Estimated by a model fitted to DFT

## bcc Nb(110)/orthorhombic ZrSi(111)
ML-predicted r2SCAN+rVV10 results
ideal work of separation: 3.72 J/m²

## cubic ScPdSb(110)/cubic Si(110)
ML-predicted r2SCAN+rVV10 results
ideal work of separation: 2.14 J/m²

## β-W(100)/monoclinic Sr₂Ru₃O₁₀(101̄)
ML-predicted r2SCAN+rVV10 results
ideal work of separation: 4.83 J/m²

## Fm-3m ThN(100) on Fm-3m K2Se(110)
ML-predicted r2SCAN+rVV10 results
remark: this method failed a lab check: work of separation
ideal work of separation: 0.68 J/m²

## B2 HoRh(110)/hexagonal LaCu₂(101̄1)
ML-predicted r2SCAN+rVV10 results
ideal work of separation: 2.41 J/m²

## Fd-3m MgCu2(100) on Pnma TiSi(210)
ML-predicted r2SCAN+rVV10 results
ideal work of separation: 2.67 J/m²

## chalcopyrite CuInTe₂(110)/rhombohedral GeTe(112̄0)
ML-predicted r2SCAN+rVV10 results
ideal work of separation: 0.7 J/m²

## Cmmm Nb5B6(010) on Pm-3m YZn(100)
ML-predicted r2SCAN+rVV10 results
ideal work of separation: 3.71 J/m²

## Ti(0001)/orthorhombic perovskite-structured CaTiO₃(100)
ML-predicted r2SCAN+rVV10 results
remark: this method failed a lab check: a work of adhesion's change between two substrates
ideal work of separation: 2.78 J/m²

## cubic SrPd₂(100)/L21 Co₂FeAl(100)
ML-predicted r2SCAN+rVV10 results
ideal work of separation: 3.07 J/m²

## cubic SrMg(111)/hexagonal AgCoO₂(0001)
ML-predicted r2SCAN+rVV10 results
remark: this method failed a lab check: work of separation
ideal work of separation: 3.9 J/m²

## cubic Cs₂PtCl₆(111)/rhombohedral CrGeTe₃(0001)
ML-predicted r2SCAN+rVV10 results
ideal work of separation: 0.23 J/m²